# ML estimates (not calculations)

[ML-r2SCAN with HSE06's shift] Te0.84P0.16O2.08 glass (remark: a learned potential made the glass; this method failed a lab check): predicted Tauc band gap = 3.59 eV